1. amorphous Si–Sr–Al–O (20 at.% Si, 8.7 at.% Sr, 9.1 at.% Al and 62.3 at.% O): ML-DFT-HSE06 (remark: a learned potential made the glass) estimated bandgap energy with band tails included 5.48 eV
2. amorphous Si–Ta–Al–O–N (17 at.% Si, 9.7 at.% Ta, 8 at.% Al, 54.8 at.% O and 10.4 at.% N): ML-DFT-r2SCAN (remark: a learned potential made the glass) estimated bandgap energy with band tails included 2.89 eV
3. amorphous Si–Al–O–N (25.3 at.% Si, 13.6 at.% Al, 41.6 at.% O and 19.6 at.% N): ML-DFT-HSE06 (remark: a learned potential made the glass) estimated bandgap energy with band tails included 4.63 eV
4. amorphous Si–Sr–Ta–O (27.6 at.% Si, 5.6 at.% Sr, 1.7 at.% Ta and 65.1 at.% O): ML-DFT-HSE06 (remark: a learned potential made the glass) estimated bandgap energy with band tails included 5.36 eV
5. amorphous Si–Sr–Al–O (17.1 at.% Si, 11.3 at.% Sr, 10.5 at.% Al and 61.2 at.% O): ML-DFT-HSE06 (remark: a learned potential made the glass) estimated bandgap energy with band tails included 5.40 eV
6. amorphous Ge27Sb8Al6Se41Te18: ML-r2SCAN+D3 (remark: a learned potential made the glass) estimated energy gap excluding band tails 1.40 eV
7. amorphous Si83Y13Al4 oxide: ML-DFT-r2SCAN (remark: a learned potential made the glass) estimated bandgap energy with band tails included 4.90 eV
8. amorphous GeAsS (atomic ratio Ge:As:S = 5:17:78): ML-r2SCAN+D3 (remark: a learned potential made the glass) estimated energy gap excluding band tails 2.27 eV
9. amorphous Ti–La–O (19.5 at.% Ti, 16.6 at.% La and 63.9 at.% O): ML-DFT-r2SCAN (remark: a learned potential made the glass) estimated bandgap energy with band tails included 3.41 eV
10. amorphous Si–Y–Ta–O–N (12.9 at.% Si, 12.1 at.% Y, 11.8 at.% Ta, 43 at.% O and 20.2 at.% N): ML-DFT-HSE06 (remark: a learned potential made the glass) estimated bandgap energy with band tails included 3.76 eV
11. amorphous As92Al8 oxide: ML-DFT-r2SCAN (remark: a learned potential made the glass) estimated bandgap energy with band tails included 3.28 eV
12. amorphous GeAsSe (atomic ratio Ge:As:Se = 11:27:62): ML-DFT-HSE06 (remark: a learned potential made the glass) estimated energy gap excluding band tails 2.31 eV
13. amorphous Si–Sc–Sr–O–N (34 at.% Si, 3.1 at.% Sc, 1.1 at.% Sr, 37.7 at.% O and 24.1 at.% N): ML-DFT-r2SCAN (remark: a learned potential made the glass) estimated bandgap energy with band tails included 3.16 eV
14. amorphous GeAsSeS (atomic ratio Ge:As:Se:S = 28:31:30:11): ML-r2SCAN+D3 (remark: a learned potential made the glass) estimated energy gap excluding band tails 1.46 eV
15. amorphous Y–Al–Si–Ta–O (11.2 at.% Y, 10.8 at.% Al, 8.7 at.% Si, 5.4 at.% Ta and 63.9 at.% O): ML-DFT-r2SCAN (remark: a learned potential made the glass) estimated bandgap energy with band tails included 4.20 eV
16. amorphous Sr–Sc–O–N (29.6 at.% Sr, 18.1 at.% Sc, 43.4 at.% O and 8.9 at.% N): ML-DFT-HSE06 (remark: a learned potential made the glass) estimated bandgap energy with band tails included 3.09 eV
17. amorphous Si53Y32Al15 oxynitride with 24% N: ML-DFT-HSE06 (remark: a learned potential made the glass) estimated bandgap energy with band tails included 4.61 eV
18. amorphous As13Ge4Se71Te12: ML-r2SCAN+D3 (remark: a learned potential made the glass) estimated energy gap excluding band tails 1.43 eV
19. amorphous Si–Mg–Y–O–N (20.9 at.% Si, 10.3 at.% Mg, 9.9 at.% Y, 43 at.% O and 15.9 at.% N): ML-DFT-HSE06 (remark: a learned potential made the glass) estimated bandgap energy with band tails included 4.43 eV
20. amorphous Si–La–Y–O (18.8 at.% Si, 9.1 at.% La, 8.3 at.% Y and 63.8 at.% O): ML-DFT-r2SCAN (remark: a learned potential made the glass) estimated bandgap energy with band tails included 4.58 eV
21. amorphous Si–Al–Ti–O–N (24.9 at.% Si, 10.9 at.% Al, 3.1 at.% Ti, 38.5 at.% O and 22.6 at.% N): ML-DFT-HSE06 (remark: a learned potential made the glass) estimated bandgap energy with band tails included 3.26 eV
22. amorphous Si–La–Ta–O–N (32 at.% Si, 2.9 at.% La, 1.1 at.% Ta, 49.9 at.% O and 14.1 at.% N): ML-DFT-r2SCAN (remark: a learned potential made the glass) estimated bandgap energy with band tails included 3.23 eV
23. amorphous SbSe (atomic ratio Sb:Se = 16:84): ML-r2SCAN+D3 (remark: a learned potential made the glass) estimated energy gap excluding band tails 1.17 eV
24. amorphous Mg–Si–Ti–Y–O (15.7 at.% Mg, 10.2 at.% Si, 9.8 at.% Ti, 3.5 at.% Y and 60.9 at.% O): ML-DFT-r2SCAN (remark: a learned potential made the glass) estimated bandgap energy with band tails included 3.36 eV